These calculated values have been blurred a little, so none is exact.

The short answer is that the approximate hybrid DFT (HSE06) binding energy (positive if they attract) (between neutral defects) for an aluminum–oxygen divacancy (V$_{Al}$–V$_{O}$) in alpha-aluminum oxide (remark: v_Al can rearrange into a lower defect) is 7.35 eV.
The approximate hybrid DFT (HSE06) data give the binding energy (positive if they attract) (between neutral defects) for a magnesium–vacancy defect pair (Mg$_{Hf}$–V$_{O}$) in HZO (HfZrO$_4$) (Pc, long-range-ordered alloy) (remark: the host may rearrange around Mg_Hf(0)) as 6.94 eV.
The transition level above valence band (-1/-3) for an yttrium–vacancy defect pair (Y$_{Al}$–V$_{Al}$) in sapphire (aluminum oxide) (remark: Y_Al–v_Al can rearrange into a lower defect), according to approximate PBE0, is about 2.04 eV.
With approximate HSE06+SOC, the electron barrier from the first layer into the second for In0.0625Ga0.9375P/Al0.3125Ga0.6875P on Al0.75Ga0.25P(001) is 0.0 eV.
For the manganese–vacancy pair moving on the tantalum sublattice in bcc tantalum metal, the solute-vacancy binding energy (positive if they attract) at the approximate DFT (r2SCAN) level of theory is about 0.3 eV.
The short answer is that the approximate DFT (r2SCAN) segregation energy per defect for a (11$\bar{2}$1) Ru GB with S solute in interstitial void 3 is about -1.03 eV.
The approximate PBE0 binding energy (positive if they attract) (La_Zr(+1) + Nb_Zr(+1) → La_Zr–Nb_Zr(+2)) for La on Zr's site next to Nb on Zr's site in monoclinic ZrO2 (P21/c) (remark: the host may rearrange around La_Zr–Nb_Zr(+2); the host may rearrange around La_Zr(+1)) is about 0.3 eV.
